Near room temperature, the ML-estimated static dielectric constant of PbSn0.3Ti0.7O3 is 380.